Estimated by a model fitted to DFT

indium monophosphide, Zr–Se defect pair (Zr_In–Se_P) by surrogate HSE06 (remark: shallow levels aren't counted) -> (+2/0) level relative to the valence band maximum 1.33 eV